# Estimates from a network trained on simulations (not calculations)

amorphous Al68Si24Sc8 oxide | an ML model of a learned potential | mass per unit volume: 2.8 g/cm³
hexagonal ZnSc<sub>3</sub>RbF<sub>12</sub> (P6<sub>3</sub>/mmc, hexagonal) | ML-r²SCAN | K<sub>0</sub>: 64 GPa
non-crystalline Ca<sub>0.41</sub>B<sub>0.38</sub>Al<sub>0.21</sub>O<sub>1.3</sub> | ML-r²SCAN with HSE06's shift (remark: a learned potential made the glass; this method failed a lab check) | estimated Tauc gap: 6.2 eV
rhombohedral AlBiCl<sub>6</sub>(11-20) slab (R3, rhombohedral) | ML-r²SCAN | valence band maximum below the vacuum level: 7.9 eV
tetragonal Pt<sub>5</sub>Ni<sub>4</sub>(301) slab (I4/mmm, tetragonal) | ML-r²SCAN | electron work function: 5.2 eV
monoclinic NiCl<sub>6</sub>F<sub>2</sub> (C2/m, monoclinic) | ML-r²SCAN+U+rVV10 | plasma energy: 2.5 eV
tetragonal La<sub>4</sub>Mo<sub>2</sub>Mg(112) slab (I4<sub>1</sub>/amd, tetragonal) | an ML model of the study of adsorption in HSE06+D4 (starting from r²SCAN's structures) | ΔE<sub>ads</sub>(NH<sub>3</sub>) at the HSE06-D4 level: -1.0 eV
monoclinic Sn<sub>2</sub>Sr<sub>2</sub>N(001) slab (P2<sub>1</sub>/m, monoclinic) | ML-r²SCAN | electron work function: 3.1 eV
Hf-ended HfB<sub>2</sub>(0001)–Li(110) interface | ML-r²SCAN+rVV10 (remark: this method failed a lab check) | work of separation W<sub>sep</sub>: 2.2 J m-2
Al5TaCo6 (Cmmm) | ML-r²SCAN | plasma energy: 3.6 eV
rhombohedral silicon carbide (SiC) (R3m, rhombohedral), boron substitutional on carbon | ML-HSE06 (remark: further charges may be stable) | (+1/0) charge transition level above the VBM: 0.2 eV
orthorhombic Ti<sub>4</sub>Nd<sub>2</sub>La<sub>2</sub>SrNa<sub>2</sub>O<sub>16</sub> (Amm2, orthorhombic) | ML-r²SCAN (remark: without LO-TO splitting) | highest optical phonon frequency at Γ: 822 cm-1
orthorhombic Tl<sub>2</sub>SeS(001) slab (Fmmm, orthorhombic) | ML-r²SCAN | electron work function: 4.4 eV
Fr2KYF6 (P-1) | ML-r²SCAN | effective mass of electrons: 0.5 m₀
monoclinic Ni<sub>5</sub>Cu<sub>2</sub>Zr<sub>2</sub> (C2/m, monoclinic) | ML-r²SCAN | plasma energy: 3.1 eV
rhombohedral CuGa<sub>2</sub>LiH<sub>2</sub>F<sub>14</sub>(3-1-21) slab (R-3, rhombohedral), from the bulk band edges | ML-r²SCAN | valence band maximum below the vacuum level: 10.0 eV
tetragonal Zr<sub>9</sub>Mg<sub>9</sub>B<sub>12</sub>C<sub>5</sub>(110) slab (P4mm, tetragonal) | ML-r²SCAN | energy of hydrogen adsorption with the regularized-restored SCAN (r²SCAN) functional: -1.2 eV
orthorhombic Al<sub>3</sub>Ni<sub>7</sub>N<sub>2</sub> (Cmmm, orthorhombic) | ML-r²SCAN | enthalpy of formation: -0.4 eV/atom
non-crystalline Se<sub>0.5</sub>Te<sub>0.2</sub>Ge<sub>0.17</sub>Si<sub>0.13</sub> | an ML model of a learned potential | mass per unit volume: 4.0 g/cm³
amorphous Zn54Ta35La11 oxide | ML-r²SCAN with HSE06's shift (remark: a learned potential made the glass; this method failed a lab check) | estimated Tauc gap: 4.5 eV
ZrSiTe/1L BiOCl contact | ML-r²SCAN+rVV10 | W<sub>ad</sub> (unrelaxed): 0.2 J m-2
tetragonal PtNi<sub>4</sub>V<sub>3</sub>(100) slab (I4/mmm, tetragonal) | ML-RPBE | RPBE E<sub>ad</sub>(OH): -1.3 eV
Ru(10-11) contact on MgO(100), fit 2 | ML-r²SCAN+rVV10 with HSE06 band edges (remark: this method failed a lab check) | n-SBH: 3.6 eV
monoclinic V<sub>2</sub>BaTeO<sub>8</sub> (P2<sub>1</sub>/c, monoclinic), scandium substitutional on barium | ML-HSE06 (remark: further charges may be stable) | (+1/0) charge transition level above the VBM: 2.1 eV
Li3HfMg3SbS9 (P-3m1) | ML-r²SCAN+rVV10 | K<sub>0</sub>: 53 GPa
AlP<sub>0.1875</sub>As<sub>0.8125</sub>/AlP<sub>0.75</sub>As<sub>0.25</sub>, pseudomorphic on GaAs<sub>0.5</sub>P<sub>0.5</sub>(110) | ML-HSE06 with spin–orbit coupling (remark: this method failed a lab check) | ΔE<sub>c</sub> (AlAs<sub>0.25</sub>P<sub>0.75</sub> relative to AlAs<sub>0.8125</sub>P<sub>0.1875</sub>): -0.1 eV
monoclinic Ga<sub>2</sub>LiRbTe<sub>3</sub> (C2/m, monoclinic), temperature: 300 | ML-r²SCAN+rVV10 | average lattice thermal conductivity κ<sub>L</sub> at 300 K without isotope scattering (Boltzmann transport equation, r2SCAN): 1.1 W/(m·K)
TiN(100)/1L GaSe contact | ML-r²SCAN+rVV10 with HSE06 band edges (remark: this method failed a lab check) | n-SBH: 0.3 eV
PdTe<sub>2</sub>/1L PtSe<sub>2</sub> contact | ML-r²SCAN+rVV10 with HSE06 band edges (remark: this method failed a lab check) | n-SBH: 0.7 eV
non-crystalline Ca<sub>0.53</sub>Nb<sub>0.24</sub>Si<sub>0.23</sub>O<sub>1.59</sub> | ML-r²SCAN+rVV10 (remark: a learned potential made the glass) | formation energy per atom: -3.2 eV/atom
rhombohedral Sb<sub>5</sub>Mo<sub>2</sub>P<sub>5</sub> (R-3c, rhombohedral) | ML-r²SCAN | enthalpy of formation: -0.1 eV/atom
AgAlS2 (Pna21), interstitial Al | ML-r²SCAN with HSE06 band edges (remark: further charges may be stable) | (+1/0) charge transition level above the VBM: 2.7 eV